Estimates, from a fitted model

Columns: ML-estimated thermal conductivity [W/(cm K)]; ML-estimated atomic volume [Å³ per atom]; ML-estimated highest phonon frequency [cm⁻¹]
Se7Si2Y2: 0.015 26.2 500
CdSb2Sn: 0.034 33.9 190
Rb3TbH2Se4: 0.0074 29.0 1500
Ga9Pt2: 0.22 17.17 240
CaGe2Tb2: 0.063 25.0 210
AsHfRh (No. 216): 0.061 16.66 230
Rb2WOF4: 0.014 18.13 800
H3Mo2NdO9: 0.017 12.67 1900
SiC0.9O0.1: 0.72 10.70 900
Rh6Si2Zn3: 0.35 13.37 360
GeK5P3: 0.012 29.9 370
Nd6Si7O23: 0.015 12.81 1000
Si0.68Ge0.32: 0.69 20.8 490
CaGa2P2: 0.069 21.1 350
Ag2CuTi: 0.39 15.55 250
platinum(IV) bromide (PtBr4) (No. 15): 0.013 28.5 250
MgCdSn2As4: 0.036 27.5 300
Al0.88B0.12N: 0.11 10.10 940
CeZn3As3 (P63/mmc): 0.024 21.5 240
B2H17In3Li2: 0.017 11.53 2500
GeS4Ta4: 0.023 18.83 420
WS1.7Te0.3 (P63/mmc): 0.35 18.98 440
As3Cd2S9: 0.015 23.4 430
As2MgSn: 0.056 27.1 300
LiTb0.95Dy0.05O2 (No. 62): 0.029 12.98 640
Zr0.42Hf0.7Ir0.98Ga0.9: 0.076 17.06 250
BiCaLi: 0.026 25.9 320
BNa3Se4: 0.010 24.5 850
K4Te2H2O7: 0.011 16.94 1500
DyAgTe2: 0.009 29.1 160
Gd2.97Pb0.03Fe5O12: 0.044 12.11 730
Ca3MgTe4: 0.023 30.7 230